The numbers that follow are not calculations or measurements: all are machine-learned estimates of what the specified method would give. Some random noise has been added.

The interfacial work of separation (both surfaces relaxed, impurity retained by the one that binds it more strongly) obtained with ML-r2SCAN+rVV10 for an overlayer of Al3Sc(111) on C49-type TiSi2(001) with a sheet density of 4.2e14 S atoms per cm² at the buried interface (remark: this method has passed no lab check, and failed one on pairs that react) is 0.76 J/m².
This section concerns the complex formed when a single F interstitial joins a vacancy decorated with two Si on adjacent substitutional sites in Ge (Fd-3m), whose trap binding energy (last interstitial only, all species neutral, positive if trapped) in ML-HSE06 is about 2.9 eV.
Evaluating the segregation energy for an interface between CoSi2 and Si(110) containing a single Ni interstitial (remark: an idealized interface) with ML-r2SCAN gives -1.42 eV.
Our ML-r2SCAN+rVV10 estimate of the relaxed film-substrate work of separation for the Ni(001)/ZrO2(100) (polar orthorhombic hafnia structure) junction incorporating B at 13.6 atoms per nm² (remark: this method failed a lab check: a work of adhesion's change between two substrates) is about 1.4 J/m².
When interstitial Ta at an interface site in the YCu2/Si(111) stack (remark: an idealized interface) is treated with ML-r2SCAN, the minimum segregation energy (interface minus semiconductor interior, at the most favourable site) is -1.6 eV.
If ML-HSE06 is used for F at a site normally held by O with substitutional Zn on the Sn site as its nearest neighbour in SnO, the resulting pair dissociation energy (energy needed to split the neutral pair into isolated neutral defects) is 0.7 eV.
ML-HSE06 defect-defect binding energy for an interstitial Hf atom paired with Sn on the Zn sublattice at nearest-neighbour distance in ZnO (remark: all defects neutral): about -0.28 eV.
[ML-r2SCAN+rVV10] The relaxed adhesion energy (work per area to split the interface, minimized over which surface keeps the impurity) for HfO2(001) (baddeleyite structure) covered first with 7.6e14 Si atoms per square centimetre and then with Ni(111) (remark: this method failed a lab check: a work of adhesion's change between two substrates) is about 1.46 J/m².
[ML-HSE06] The defect-pair binding energy for a single Cr interstitial and the B_i defect on neighbouring sites in WSe2 (P63/mmc) (remark: all defects neutral) is 1.8 eV.
The ML-HSE06 number for the pair binding energy (neutral charge states, negative if unbound) of a complex of Zn at an interstitial site and the Ga vacancy at nearest-neighbour separation in zinc-blende GaSb is 3.46 eV.
Turning to the first-neighbour pair formed by an interstitial Ta atom and Cd occupying one Ge site in germanium, the ML-HSE06 pairing energy (isolated neutral defects minus neutral pair, positive if bound) amounts to about 2.0 eV.
